Estimates, from a fitted model

For each compound: ML-estimated band-gap energy [electron volts]; ML-estimated static dielectric constant ε(0); ML-estimated average volume per atom [Å³]
Y0.1Ti0.9O2 = 3.22 53 10.94
Tl2SeBr6 = 2.04 14.0 31.3
SbVO5 = 2.65 9.9 13.83
Cu3NaSn1.84Hg0.16O6 = 2.16 8.8 13.23
As0.4Sb0.6SeI = 1.64 44.9 30.7
Sc2S2.94Te0.06O12 = 5.45 7.5 14.48
Mg0.09Zn0.91O = 3.44 8.1 12.07
Cs2Li2CdNi2Br10 = 2.64 6.8 28.9
Si0.3Ge0.7O2 = 5.87 6.1 12.87
InScTe2 = 0.34 32.1 29.8
ZnAg2C4N4O4 = 4.04 5.9 15.36
Gd4AsS9Ga = 2.42 16.8 21.8
Ga0.71In0.29As0.8P0.2 (space group F-43m) = 1.37 13.2 23.5
Ge0.2Sn0.8O2 = 3.82 13.2 11.31
Lu0.75Ho0.25VO4 = 3.67 10.9 13.01
AgBr0.98I0.02 = 2.58 12.2 24.4